Output of a DFT surrogate for possibly hypothetical materials.

amorphous Ge23In10Se67 by ML-r2SCAN (remark: a learned potential made the glass) → static relative permittivity 10.3